Machine-learning estimates for real and hypothetical materials (not calculations)

1. BeTl₄Te₂Br₈F₆ [P2]: ML-HSE estimated band gap 2.82 eV
2. CdZnTe₂(112) (P4̄m2) [zincblende (110)]/Ca₂Sn(100) (Pnma) heterostructure: ML-r2SCAN+rVV10 with HSE06 band edges valence offset (film less substrate) -1.21 eV